ML estimates for known or invented materials (not first-principles results).

compound; theory; remark; gravimetric density [g/cm³]
amorphous Si41Al38Sr21 oxide; ML-r2SCAN+rVV10; a learned potential made the glass; 3.01
amorphous Ta63Ge16Co13Si8 oxide; ML-r2SCAN+rVV10; a learned potential made the glass; 6.43
amorphous As37Sb4Y50S9; ML-r2SCAN+rVV10; a learned potential made the glass; 5.19
amorphous Ga28As52Se15S5; ML-r2SCAN+rVV10; a learned potential made the glass; 4.83
amorphous Al78Mo22 oxynitride with 50% N; ML-r2SCAN+rVV10; a learned potential made the glass; 3.95
amorphous Si31Zn31W23Al15 oxide; ML-r2SCAN+rVV10; a learned potential made the glass; 4.35
glassy PtW; ML-r2SCAN; a learned potential made the glass; 15.76
Si22Sr11.4Na7.3O59.2 glass; ML-r2SCAN+rVV10; a learned potential made the glass; 3.11
glassy tungsten-barium-chromium (84 at.% W, 12 at.% Ba and 4 at.% Cr); ML-r2SCAN; a learned potential made the glass; 14.15
amorphous Ge20Sb39Se18Te23; ML-r2SCAN+rVV10; a learned potential made the glass; 5.60
Hf27.8La3.4Si2.7O66.1 glass; ML-r2SCAN+rVV10; a learned potential made the glass; 8.57
Zr20.3Al8.7Mg5.6Ba3O62.3 glass; ML-r2SCAN+rVV10; a learned potential made the glass; 4.74
amorphous Ta77Cu23 oxide; ML-r2SCAN+rVV10; a learned potential made the glass; 7.44
glassy cobalt-yttrium-tungsten (66 at.% Co, 25 at.% Y and 9 at.% W); ML-r2SCAN; a learned potential made the glass; 8.03
B42.6Zr2.2O28.7N26.5 glass; ML-r2SCAN+rVV10; a learned potential made the glass; 2.29
glassy iron-cobalt-tantalum-phosphorus (61 at.% Fe, 13 at.% Co, 4 at.% Ta and 22 at.% P); ML-r2SCAN; a learned potential made the glass; 7.81
Si26.8Y8.9O59.2N5.1 glass; ML-r2SCAN+rVV10; a learned potential made the glass; 3.14
Sr29.3Zr13.8O56.9 glass; ML-r2SCAN+rVV10; a learned potential made the glass; 4.67
amorphous Te58B42 oxynitride with 30% N; ML-r2SCAN+rVV10; a learned potential made the glass; 4.51
silicon-tellurium-sulfur glass (9 at.% Si, 61 at.% Te and 30 at.% S); ML-r2SCAN+rVV10; a learned potential made the glass; 4.56
Mg21.3Si16.4In3.3O59 glass; ML-r2SCAN+rVV10; a learned potential made the glass; 3.21
silicon-selenium-sulfur glass (37 at.% Si, 57 at.% Se and 6 at.% S); ML-r2SCAN+rVV10; a learned potential made the glass; 3.08
amorphous N69Al31 oxynitride with 23% N; ML-r2SCAN+rVV10; a learned potential made the glass; 3.18
glassy gold-copper-phosphorus (54 at.% Au, 22 at.% Cu and 24 at.% P); ML-r2SCAN; a learned potential made the glass; 12.42